Machine-learning estimates, not calculations

Within estimated hybrid DFT (HSE06), Ta on Al's site next to interstitial Al in rhombohedral LaAlO3 in R-3c is found to have a complex binding energy (Ta_Al^{×} + Al_i^{•} ⇌ (Ta_Al–Al_i)^{•}, isolated defects minus complex) of 1.13 eV.
Within ML-predicted DFT (r2SCAN), the hydrogen–vacancy pair moving on the carbon sublattice in diamond-cubic carbon (-1 charge state) is found to have a migration barrier of 4.04 eV.
Within estimated hybrid DFT (HSE06), Mn_i diffusion in zinc blende gallium phosphide (+1 charge state) is found to have a migration barrier of 0.58 eV.
Within ML-predicted hybrid DFT (HSE06), the silver–fluorine complex (Ag_Zr–F_O) in HZO in Pc, No. 7 (an ordered alloy) is found to have a complex binding energy (Ag_Zr′ + F_O^{•} ⇌ (Ag_Zr–F_O)^{×}, isolated defects minus complex) of 0.77 eV.